Formula, Space group, Functional, Remark, Result
trigonal Bi1 Br6 Ca1 K1, P312, ML-r2SCAN+rVV10, -, density 3.91 g/cm³
In2Mo3O12, P-421m, ML-r2SCAN shifted to the HSE06 gap, -, direct absorption at 589 nm 0.0 per μm
trigonal Br4 I3 Nb3 Se1, P3m1, ML-r2SCAN and r2SCAN+rVV10, -, birefringence 0.496
orthorhombic Hg1 N1 Sc2, Cmcm, ML-r2SCAN, "probably metallic, and in good metals electrons carry most of the heat", minimum lattice thermal conductivity 0.93 W/(m K)
hexagonal Co22 Er7 Ga14 Ru3, P6/mmm, ML-r2SCAN, -, least unscreened plasma energy over polarisations 1.80 eV
hexagonal Na4 O7 P2, P63/mmc, ML-r2SCAN, -, electron mass (in the ab plane) 0.58 m_e
(10-10)-oriented trigonal Co4 F24 Fe1 Na4 Sn3 surface, P-31c, ML-r2SCAN+U+rVV10, -, predicted gap at face 2.29 eV
tetragonal Co2 Ga3 Nb2 Ru1 Ta1, I-42d, ML-r2SCAN, -, elastic constant (C13) 147 GPa